crystal, space group, functional, remark, result
"non-crystalline AlSiTiON (29.2 at.% Al, 7.3 at.% Si, 6.4 at.% Ti, 28.5 at.% O and 28.5 at.% N)", -, ML-DFT (r2SCAN), a learned potential made the glass, static dielectric constant 11.5
monoclinic C6H6N2O8U, Pc, ML-r²SCAN+rVV10, -, mh 11.5 m₀
Al0.0625Ga0.9375As0.8125Sb0.1875/InAlAs (In fraction 0.8125) heterojunction on a (001) InP substrate, -, ML-HSE06 with spin–orbit coupling, this method failed a lab check, conduction band step from the first layer to the second layer -0.20 eV
amorphous Mg66Sr30Sb4 oxide, -, ML-DFT (r2SCAN), a learned potential made the glass, predicted band gap including tail states 3.16 eV